1. K2Sc9TlS15 (P2_1/m): ML-r2SCAN average electron effective mass 1.40 mₑ
2. Hf3Cu6Ge2I18Br4 (C2/m): ML-r2SCAN average electron effective mass 1.65 mₑ
3. B10H24Mn2O14 (P-1): ML-r2SCAN+rVV10 average electron effective mass 10.6 mₑ
4. C3H14Cl5N (Cc): ML-r2SCAN+rVV10 average electron effective mass 1.22 mₑ